Estimated by a model fitted to DFT

{"compound": "monoclinic HfO2", "space_group": "P2_1/c, No. 14", "system": "missing O atom paired with Ni on the Hf site", "method": "ML-HSE06", "association energy for Ni_Hf²⁻ + v_O²⁺ → (Ni_Hf-v_O)⁰ (positive if bound) [eV]": 2.01}
{"compound": "SiC", "space_group": "P63mc", "system": "Mg migration by the vacancy mechanism, 4H, on Si's site, paired with a vacancy of Si, charge -4", "method": "ML-r2SCAN", "migration barrier [eV]": 3.53}
{"compound": "monoclinic ZrO2", "system": "Mn on the Zr site paired with Lu on the Zr site", "method": "ML-predicted HSE06", "remark": "shallow levels aren't counted", "(2+/+) defect level above the top of the valence band [eV]": 0.26}